Machine-learning estimates, not calculations

[surrogate hybrid DFT (HSE06)] monoclinic hafnium oxide, Va_O–Li_Hf center (remark: shallow levels aren't counted): (2-/-) CTL above the VBM = 4.77 eV